Surrogate-model predictions

1. Cu3Au-type VIr3(100)/cubic HfB12(100) stack: surrogate r²SCAN+rVV10 work of separation W_sep 6.44 J m⁻²